Approximate values from a learned model (not simulated directly).

At the ML-r2SCAN level, CeLaK2Te4 [P2/m, monoclinic] shows a lattice contribution to the thermal conductivity at 300 K (directional average, single isotope per element, r2SCAN + BTE) of 2.31 W/mK. At the ML-r2SCAN level, Hf2BO8Nb [I-4m2, tetragonal] (temperature: 300) shows a lattice contribution to the thermal conductivity at 300 K (directional average, single isotope per element, r2SCAN + BTE) of 8.7 W/mK. According to ML-r2SCAN, Hf4MgSr23O32 [Amm2, orthorhombic] has a lattice contribution to the thermal conductivity at 300 K (directional average, single isotope per element, r2SCAN + BTE) of 3.6 W/mK. At the ML-r2SCAN+rVV10 level, Ni5Zr3YSb5 [P1, triclinic] (at T = 300 K) shows an isotope-pure lattice thermal conductivity (LTC) of 6.5 W/mK. At the ML-r2SCAN level, Hg2Gd2GeO7 [P-42_1m, tetragonal] (at T = 300 K) shows an isotope-pure lattice thermal conductivity (LTC) of 1.57 W/mK. At the ML-r2SCAN level, VCaCsO4 [P-1, triclinic] (temperature: 300) shows a lattice contribution to the thermal conductivity at 300 K (directional average, single isotope per element, r2SCAN + BTE) of 0.90 W/mK. According to ML-r2SCAN, WULi2O7 [Ama2, orthorhombic] has a lattice contribution to the thermal conductivity at 300 K (directional average, single isotope per element, r2SCAN + BTE) of 2.88 W/mK. According to ML-r2SCAN, Dy2Na2B2SeO10 [P2_1/c, monoclinic] (at T = 300 K) has an isotope-pure lattice thermal conductivity (LTC) of 3.08 W/mK. According to ML-r2SCAN, PuLi5O6 [C2/m, monoclinic] (at T = 300 K) has an isotope-pure lattice thermal conductivity (LTC) of 2.82 W/mK. At the ML-r2SCAN+rVV10 level, Al3Si2Ag9Sb8 [P21] (temperature: 300) shows a lattice contribution to the thermal conductivity at 300 K (directional average, single isotope per element, r2SCAN + BTE) of 0.51 W/mK. At the ML-r2SCAN level, Sr3SnOSe4 [Pca21] (at 300 K) shows an isotope-pure lattice thermal conductivity (LTC) of 0.78 W/mK. At the ML-r2SCAN level, Ga14Se19 [P21] (temperature: 300) shows a lattice contribution to the thermal conductivity at 300 K (directional average, single isotope per element, r2SCAN + BTE) of 3.24 W/mK. At the ML-r2SCAN+rVV10 level, BeAl4CdGa4As8S2 [C2/m] (temperature: 300) shows a lattice contribution to the thermal conductivity at 300 K (directional average, single isotope per element, r2SCAN + BTE) of 12.5 W/mK. According to ML-r2SCAN+U, Na2FeF5 [C2/c] (at 300 K) has an isotope-pure lattice thermal conductivity (LTC) of 1.36 W/mK. At the ML-r2SCAN level, AsRhSe [P2_13, cubic] shows a lattice contribution to the thermal conductivity at 300 K (directional average, single isotope per element, r2SCAN + BTE) of 24.4 W/mK. According to ML-r2SCAN, Sc3GaS6 [R3] has a lattice contribution to the thermal conductivity at 300 K (directional average, single isotope per element, r2SCAN + BTE) of 1.80 W/mK. At the ML-r2SCAN level, C34H30N4O2 [P-1] (at 300 K) shows an isotope-pure lattice thermal conductivity (LTC) of 1.83 W/mK. At the ML-r2SCAN+rVV10 level, FeK3Se3 [P2_1/c, monoclinic] (at T = 300 K) shows an isotope-pure lattice thermal conductivity (LTC) of 0.52 W/mK. At the ML-r2SCAN+rVV10 level, Cd2SnSe4 [I-4] shows a lattice contribution to the thermal conductivity at 300 K (directional average, single isotope per element, r2SCAN + BTE) of 3.23 W/mK. At the ML-r2SCAN level, Al3Ca3Ge2SbSe14 [P321, trigonal] shows a lattice contribution to the thermal conductivity at 300 K (directional average, single isotope per element, r2SCAN + BTE) of 0.44 W/mK. At the ML-r2SCAN+rVV10 level, CsGaO2 [R-3m] shows a lattice contribution to the thermal conductivity at 300 K (directional average, single isotope per element, r2SCAN + BTE) of 3.9 W/mK. At the ML-r2SCAN+rVV10 level, Cr2BiB2P2Se12 [C2/m] (at 300 K) shows an isotope-pure lattice thermal conductivity (LTC) of 1.93 W/mK. At the ML-r2SCAN level, AuAg2AsS4 [I-4, tetragonal] (at T = 300 K) shows an isotope-pure lattice thermal conductivity (LTC) of 0.265 W/mK. According to ML-r2SCAN, ZnMgS2O8 [R-3, rhombohedral] (at T = 300 K) has an isotope-pure lattice thermal conductivity (LTC) of 3.4 W/mK. According to ML-r2SCAN+rVV10, Al2MgC2 [P-3m1, trigonal] has a lattice contribution to the thermal conductivity at 300 K (directional average, single isotope per element, r2SCAN + BTE) of 20.9 W/mK. At the ML-r2SCAN level, ZrCs2Te3 [P2_1/c, monoclinic] shows a lattice contribution to the thermal conductivity at 300 K (directional average, single isotope per element, r2SCAN + BTE) of 0.300 W/mK. According to ML-r2SCAN, NiBeO2 [I-42d] (at 300 K) has an isotope-pure lattice thermal conductivity (LTC) of 37 W/mK. At the ML-r2SCAN level, RuMg3S6 [P2_1/c, monoclinic] (at T = 300 K) shows an isotope-pure lattice thermal conductivity (LTC) of 2.02 W/mK. At the ML-r2SCAN+rVV10 level, Bi4Pt3Ti3 [I-43d, cubic] (at T = 300 K) shows an isotope-pure lattice thermal conductivity (LTC) of 2.07 W/mK. At the ML-r2SCAN level, Hf3Na2O7 [P2_1/m, monoclinic] (at T = 300 K) shows an isotope-pure lattice thermal conductivity (LTC) of 2.34 W/mK. At the ML-r2SCAN level, YAgSr4O6 [Cmcm, orthorhombic] (at T = 300 K) shows an isotope-pure lattice thermal conductivity (LTC) of 3.7 W/mK. At the ML-r2SCAN+rVV10 level, Al5P3S3 [Pmm2, orthorhombic] shows a lattice contribution to the thermal conductivity at 300 K (directional average, single isotope per element, r2SCAN + BTE) of 26.9 W/mK.